Approximate values from a learned model for possibly hypothetical materials:

[ML-HSE06] CaZn3O4 in Cm, I on O's site (remark: further charges may be stable): acceptor ionization energy (-1/0) = 3.3 eV
[ML-DD-RSH-CAM] SrWON2 in P1, C on N's site (remark: further charges may be stable): (0/+1) level relative to the valence band maximum = 0.1 eV
[ML-r2SCAN+rVV10] Cs4Rb2PoTe2S7 in Pm, (100) surface, from the bulk band edges: ionization potential (IP) = 4.0 eV
[ML-r2SCAN with HSE06 band edges] TiNi3 deposited on AlGaN2(10-10) (remark: this method failed a lab check): Schottky barrier height for electrons = 1.9 eV
[ML-r2SCAN+rVV10] Cu2ZnSiTe4(001) on top of Cu(110), lattice match 4 (remark: this method failed a lab check): ideal work of separation (W_sep) = 1.7 J m⁻²
[ML-r2SCAN+rVV10] Hf(10-11) on top of TaGe2(10-10), lattice match 4 (remark: this method failed a lab check): ideal work of separation (W_sep) = 4.1 J m⁻²
[ML-r2SCAN+U] monoclinic F5 Mn4 O3 in Cm: effective mass of electrons = 2.5 m_0
[ML-r2SCAN] amorphous C45Al40Si15 oxynitride with 46% N (remark: a learned potential made the glass): low-frequency dielectric constant = 8
[an ML model of the study of a defect (r2SCAN, against HSE06's band edges)] orthorhombic ordered In0.5Al0.5N in Pna2_1, hydrogen interstitial defect (remark: further charges may be stable): ΔH_f of the defect at E_F = E_VBM + E_g/2 in its most favorable growth limit = 0.8 eV
[ML-r2SCAN] cubic trimanganese silicide in Pm-3n, interchange of one Si atom and one Mn atom, charge: 0: close anti-site pair energy = 1.3 eV
[ML-r2SCAN] crystalline MoTiN2 on amorphous Al2O3 with 2 O/nm² between them (remark: a learned potential made the glass; this method failed a lab check): Φ_m,eff = 4.6 eV
[ML-r2SCAN+rVV10] orthorhombic Mo1 P5 Pt3 in Pca2_1: K_0 = 199 GPa